Surrogate-model predictions

crystal, functional, remark, work of separation [J/m²]
Li(100) (Im-3m)/FeAs2(010) (Pnnm) stack, estimated r2SCAN+rVV10, this method failed a lab check: work of separation, 1.88
SiC2N4(111) (Pn-3m)/HfO2(111) (Fm-3m) stack, estimated r2SCAN+rVV10, -, 1.27
Ti5Si3(10-10) (P63/mcm)/NiSi(111) (Pnma) stack, estimated r2SCAN+rVV10, -, 4.38
HfIr3(111) (Pm-3m)/ZrAl3(001) (I4/mmm) stack, estimated r2SCAN+rVV10, -, 4.72
LiF(100) (Fm-3m)/Bi2O2Se(103) (I4/mmm) stack, estimated r2SCAN+rVV10, -, 0.36
TiIr3(100) (Pm-3m)/RbTmS2(10-11) (R-3m) stack, estimated r2SCAN+rVV10, this method failed a lab check: work of separation, 1.6
W(110) (Im-3m)/YbPd(111) (Pm-3m) stack, estimated r2SCAN+rVV10, -, 3.45
Ti2AlN(0001) (P63/mmc)/CsPbBr3(010) (Pnma) stack, estimated r2SCAN+rVV10, this method failed a lab check: work of separation, 2.02
NiSi(001) (Pnma)/ZnSe2(100) (Pa-3) stack, estimated r2SCAN+rVV10, this method failed a lab check: work of separation, 1.43
Ba(110) on Mo-ended Mo3Si(110) (A15 structure), estimated r2SCAN+rVV10, "this method has passed no lab check, and failed one on pairs that react", 2.26
NiS(11-20) (R3m)/BaTiO3(100) (P4mm) stack, estimated r2SCAN+rVV10, this method failed a lab check: work of separation, 0.81
CaAl4O7(100) (C2/c)/SrMnO3(111) (Pm-3m) stack, estimated r2SCAN+rVV10, -, 1.86
ScGe2(010) (Cmcm)/ZnAs2(100) (P21/c) stack, estimated r2SCAN+rVV10, this method failed a lab check: work of separation, 1.21
Pm-3m LaPb3(110) on P2/c InTaO4(010), estimated r2SCAN+rVV10, this method failed a lab check: work of separation, 1.46
NiSi3P4(102) (I-42m)/B6P(10-11) (R-3m) stack, estimated r2SCAN+rVV10, -, 3.37
Fm-3m Th(111) on P21/m TaSe3(10-1), estimated r2SCAN+rVV10, -, 2.18